A fitted model's guesses for known or invented materials (not calculations):

Sc₃ZrCo₈ [R3m, No. 160] was studied in ML-DFT-r2SCAN, where its plasma frequency equals 3.06 eV. Within ML-DFT-r2SCAN, CoPd8Rh2 [C2/m] is found to have a plasma frequency of 4.53 eV. Within ML-DFT-r2SCAN, Nb3Mo2C [P4/nmm] is found to have a plasma frequency of 5.26 eV. La₂Al₂Pd₁₄Ru [R3m, No. 160] was studied in ML-DFT-r2SCAN, where its plasma frequency equals 2.55 eV.